ML-r2SCAN+rVV10 predicts that Ca4HfO5 (I4/m) has an estimated VBM–CBM gap of 0.00 eV. ML-r²SCAN gives Bi₂Si₂O₇ (P2₁/c, No. 14) an estimated VBM–CBM gap of 3.65 eV. ML-r2SCAN+U+rVV10 gives Ag₂Mn₃Cl₈ (C2/m, No. 12) an estimated VBM–CBM gap of 3.36 eV. ML-r²SCAN predicts that MnNi4Al2Ge (R-3m) has an estimated VBM–CBM gap of 0.00 eV. ML-r2SCAN+rVV10 gives Sb14H36Zn2Cl8N6 (P-1) an estimated VBM–CBM gap of 2.31 eV. ML-r²SCAN predicts that FeGeSe (P2₁/c, No. 14) has an estimated VBM–CBM gap of 0.50 eV. ML-r²SCAN predicts that Al10Si21As9 (P-4m2) has an estimated VBM–CBM gap of 0.00 eV. ML-r²SCAN predicts that Hf₃Zn₂Cu₂Sb₇Se₃ (F-43m, No. 216) has an estimated VBM–CBM gap of 0.00 eV.